Estimates, from a fitted model

ML-estimated band gap [eV]:
WO2.62F0.38 | 3.39
Pr9EuSi6Se24F5 | 2.03
Na2.8Y0.91Nb0.09Cl6 | 4.81
MgO4Se | 5.28
Bi1.95Cu0.05S6O21 | 3.69
Ga0.575Cu0.5605Ag0.0295Ge0.42S2 | 2.45
Fe1.9Ga0.1O3 (R-3c, No. 167) | 2.22
Al0.03Si0.97 | 1.04
MgAg2Pb2S6 | 1.22
Dy2Pd2O7 | 1.48
Rb2AgBiBr3.78I2.22 | 2.13
DyV2BiS8 | 1.05
Ni0.03Hf0.97O2 | 5.21
P4/mmm PrY2BrO4 | 4.58
BaMg2P0.6V1.4O8 | 3.35
NbSeCl2.55Pt0.45 (P2/c, No. 13) | 1.10
NaPSe2 | 2.07
Ag2In2SiS6 | 2.41
Nd2O2.97Pd0.03 | 4.67
Rb3TiS4F3 | 2.22
Na0.99Rb0.01VO3 | 3.05
CoGdAgSe3 | 1.00
NiSn2S4 | 0.76
Al1.6Fe0.4O3 | 3.12
As0.5In0.5Ga0.36P0.64 (Cc, No. 9) | 1.19
Nb2SeO6 | 3.00
BaAg2SnSe3S | 1.51
Ba3Gd0.04Yb1.96O5H2 | 1.51
In0.96Ga0.04As (F-43m, No. 216) | 0.45
BaTi2S2O2 | 0.67
Lu0.9Dy0.1AsSe4 | 1.39
Cd0.8S0.85Ga0.2As0.15 | 2.03